# Values estimated by a neural network for materials that may not exist (not calculations)

Task: estimate the ML-r²SCAN+rVV10 result for a Cs2RbBiO3(1 0 1) slab (#62).
Answer: ionisation energy 3.12 eV